## C5H9N2O8Y in C2221
ML-r2SCAN+rVV10 results
remark: without LO-TO splitting
highest zone-center phonon: 3529 cm⁻¹

## Ni5SbAs in P63/mmc
ML-r2SCAN+rVV10 results
remark: without LO-TO splitting
highest zone-center phonon: 300 cm⁻¹

## rhombohedral Ho3LiGeS7 in R-3
ML-DFT-r2SCAN results
remark: without LO-TO splitting
highest zone-center phonon: 406 cm⁻¹

## ScIn3S6 in I41/amd
ML-DFT-r2SCAN results
remark: without LO-TO splitting
highest zone-center phonon: 369 cm⁻¹

## Ag2Ga2TeO3 in C2
ML-DFT-r2SCAN results
remark: without LO-TO splitting
highest zone-center phonon: 635 cm⁻¹

## monoclinic GdMo2CrS6 in P21/c
ML-r2SCAN+U results
remark: without LO-TO splitting
highest zone-center phonon: 412 cm⁻¹

## tetragonal Ba6Ga3Cu2Mo3O20 in I4/mmm
ML-r2SCAN+U results
remark: without LO-TO splitting
highest zone-center phonon: 783 cm⁻¹

## Er2I3Br3O18 in P21/c
ML-r2SCANh results
remark: without LO-TO splitting
highest zone-center phonon: 922 cm⁻¹

## rhombohedral Ra3Mn2IrO9 in R-3m
ML-r2SCAN+U results
remark: without LO-TO splitting
highest zone-center phonon: 697 cm⁻¹

## orthorhombic C5H9N2O8Nd in C2221
ML-r2SCAN+rVV10 results
remark: without LO-TO splitting
highest zone-center phonon: 3542 cm⁻¹

## rhombohedral LiMgB2H in R3m
ML-DFT-r2SCAN results
remark: without LO-TO splitting
highest zone-center phonon: 1768 cm⁻¹

## monoclinic La4O4TeSe in P2/m
ML-DFT-r2SCAN results
remark: without LO-TO splitting
highest zone-center phonon: 481 cm⁻¹

## orthorhombic Na3Bi2(BO3)3 in Amm2
ML-DFT-r2SCAN results
remark: without LO-TO splitting
highest zone-center phonon: 1367 cm⁻¹

## Nd2YMgO5Cl in P21/c
ML-r2SCAN+rVV10 results
remark: without LO-TO splitting
highest zone-center phonon: 639 cm⁻¹

## TlCdVCl6 in C2/c
ML-r2SCAN+rVV10 results
remark: without LO-TO splitting
highest zone-center phonon: 316 cm⁻¹

## triclinic K3LiSb2N2O12 in P-1
ML-DFT-r2SCAN results
remark: without LO-TO splitting
highest zone-center phonon: 1209 cm⁻¹